Estimated by a model fitted to DFT

surrogate r²SCAN+rVV10 run on Pm-3m YPt3(100) on Pnma CaZrO3(010) (remark: this method failed a lab check: work of separation) finished: work of separation per unit area = 2.53 J m-2
surrogate r²SCAN+rVV10 run on SrCO₃(101)/Sr₂GeSe₄(100) finished: work of separation per unit area = 0.53 J m-2